monoclinic Ga2Cu3Ru5O10 in Pm, monoclinic by ML-DFT (r2SCAN) -> shear modulus μ 61 GPa
SnGe7O16 in P1 by ML-DFT (r2SCAN) -> shear modulus μ 19.2 GPa
monoclinic IrGeP in P2_1/c, monoclinic by ML-DFT (r2SCAN) -> ΔEf -0.51 eV/atom
amorphous SiO2/HfO2 with an oxide layer of 75% Nb and 25% Y by ML-DFT (r2SCAN) (remark: a learned potential made the glass; this method failed a lab check; the HfO2 is largely crystalline) -> shift in threshold voltage -0.183 V
triclinic SrGd2Sc2In2O10 in P-1, triclinic by ML-hybrid DFT (HSE06) -> predicted band-gap energy 4.86 eV
cubic Al8PSb7 in F-43m, cubic by ML-DFT (r2SCAN) -> direction-averaged phonon thermal conductivity of the isotopically pure crystal at 300 K from the Boltzmann transport equation with r2SCAN 38 W/(m K)
cubic CeZn3Se3Cl7 in F-43m, cubic by ML-r²SCAN+rVV10 -> ΔEf -1.38 eV/atom
Ba2LaRuO6 in Pm by ML-r²SCAN and HSE06 -> εs 27.1
Hf3HPt2 in Cmmm by ML-DFT (r2SCAN) -> ħω_p (r²SCAN) 4.43 eV
orthorhombic Cs2Te3(100) surface in Pnma, orthorhombic, from the bulk band edges by ML-r²SCAN+rVV10 -> IP 4.22 eV
cubic TiIrSb(100) surface in F-43m, cubic by ML-DFT (r2SCAN) -> IP 4.01 eV
single-layer HfSe2 on a WSi2(110) electrode by ML-r²SCAN+rVV10 -> Wad (unrelaxed) 0.77 J m⁻²